Neural-network predictions (not first-principles results):

Calculations on the δ-NbN(100)/rhombohedral Sr₂NI(101̄4) contact, lattice match 2 with ML-r²SCAN+rVV10 with HSE06 band edges (remark: this method failed a lab check) yield a Schottky barrier height for holes of 2.03 eV. Calculations on the orthorhombic PtSi(011)/cubic InP(111)A contact, lattice match 3 with ML-r²SCAN+rVV10 with HSE06 band edges (remark: this method failed a lab check) yield a Schottky barrier height for holes of 0.84 eV. With ML-r²SCAN+rVV10 with HSE06 band edges, we obtain for the D03 LaMg₃(100)/rhombohedral Tl₂O(0001) contact (remark: this method failed a lab check) a Schottky barrier height for holes of 1.16 eV. Calculations on the orthorhombic CoB(001)/rhombohedral BiFeO₃(112̄0) contact with ML-r²SCAN+rVV10 with HSE06 band edges (remark: this method failed a lab check) yield a Schottky barrier height for holes of 2.11 eV. Calculations on the rhombohedral Ti₈C₅(0001)/trigonal GeO₂(101̄0) contact with ML-r²SCAN+rVV10 with HSE06 band edges (remark: this method failed a lab check) yield a Schottky barrier height for holes of 5.11 eV. Calculations on the rock-salt NdS(100)/orthorhombic Ba₅Sb₄(100) contact with ML-r²SCAN+rVV10 with HSE06 band edges (remark: this method failed a lab check; 4f levels left out) yield a Schottky barrier height for holes of 0.50 eV. Calculations on the hexagonal Nd(0001)/cubic NaCl(100) contact with ML-r²SCAN+rVV10 with HSE06 band edges (remark: this method failed a lab check; 4f levels left out) yield a Schottky barrier height for holes of 5.62 eV. With ML-r²SCAN+rVV10 with HSE06 band edges, we obtain for the monoclinic TaAs₂(100)/perovskite NdScO₃(100) contact (remark: this method failed a lab check; 4f levels left out) a Schottky barrier height for holes of 3.80 eV. Calculations on the D03 LaMg₃(111)/vacancy-ordered double perovskite Cs₂ZrCl₆(111) contact with ML-r²SCAN+rVV10 with HSE06 band edges (remark: this method failed a lab check) yield a Schottky barrier height for holes of 4.71 eV. With ML-r²SCAN+rVV10 with HSE06 band edges, we obtain for the pyrite-type PdAs₂(111)/tetragonal BaWO₄(001) contact (remark: this method failed a lab check) a Schottky barrier height for holes of 4.17 eV. Calculations on the fcc Au(100)/rhombohedral Cs₂O(0001) contact with ML-r²SCAN+rVV10 with HSE06 band edges (remark: this method failed a lab check) yield a Schottky barrier height for holes of 0.54 eV. With ML-r²SCAN+rVV10 with HSE06 band edges, we obtain for the tetragonal Ba₂Nb₅O₉(001)/orthorhombic ZnSiN₂(120) contact (remark: this method failed a lab check) a Schottky barrier height for holes of 2.83 eV. With ML-r²SCAN+rVV10 with HSE06 band edges, we obtain for Pmmn CuTe(001) on P-3m1 HfSe2(0001) (remark: this method failed a lab check) a Schottky barrier height for holes of 0.69 eV. With ML-r²SCAN+rVV10 with HSE06 band edges, we obtain for the monoclinic Ta₂Se₃(101̄)/cubic SrF₂(110) contact (remark: this method failed a lab check) a Schottky barrier height for holes of 5.12 eV. Calculations on the hexagonal TaSi₂(101̄0)/rhombohedral RbTmS₂(101̄4) contact, lattice match 2 with ML-r²SCAN+rVV10 with HSE06 band edges (remark: this method failed a lab check; 4f levels left out) yield a Schottky barrier height for holes of 2.43 eV. Calculations on the tetragonal V₈N(100)/orthorhombic BaNb₂O₆(010) contact with ML-r²SCAN+rVV10 with HSE06 band edges (remark: this method failed a lab check) yield a Schottky barrier height for holes of 4.05 eV. With ML-r²SCAN+rVV10 with HSE06 band edges, we obtain for the TiSi₂(001) (Cmcm)/tetragonal AgYTe₂(101) contact (remark: this method failed a lab check) a Schottky barrier height for holes of 0.73 eV. With ML-r²SCAN+rVV10 with HSE06 band edges, we obtain for the cubic TmAu(100)/orthorhombic YAlO₃(110) contact (remark: this method failed a lab check; 4f levels left out) a Schottky barrier height for holes of 5.01 eV. With ML-r²SCAN+rVV10 with HSE06 band edges, we obtain for the oP₁₀-CrB₄(001)/tetragonal CdSnP₂(100) contact (remark: this method failed a lab check) a Schottky barrier height for holes of 0.76 eV. With ML-r²SCAN+rVV10 with HSE06 band edges, we obtain for P63/mmc Zr2InN(0001) on Pnma Sn2S3(001) (remark: this method failed a lab check) a Schottky barrier height for holes of 0.67 eV. With ML-r²SCAN+rVV10 with HSE06 band edges, we obtain for P-3m1 Ta2C(10-10) on R-3m CdCN2(01-12) (remark: this method failed a lab check) a Schottky barrier height for holes of 1.99 eV. With ML-r²SCAN+rVV10 with HSE06 band edges, we obtain for R32 Ni3S2(10-11) on Fd-3m Gd2Sn2O7(110) (remark: this method failed a lab check; 4f levels left out) a Schottky barrier height for holes of 3.04 eV. Calculations on the hexagonal MoN(101̄0)/stannite Cu₂CdSnTe₄(001) contact with ML-r²SCAN+rVV10 with HSE06 band edges (remark: this method failed a lab check) yield a Schottky barrier height for holes of 0.33 eV. Calculations on the orthorhombic ScSi(111)/tetragonal Zr₃GeO₈(101) contact with ML-r²SCAN+rVV10 with HSE06 band edges (remark: this method failed a lab check) yield a Schottky barrier height for holes of 4.42 eV.